Machine-learning estimates for real and hypothetical materials

With ML-DFT (r2SCAN), we obtain for ordered Ti0.2Zr0.8 (I4/m, No. 87) a permittivity at 633 nm (ε2) of 18.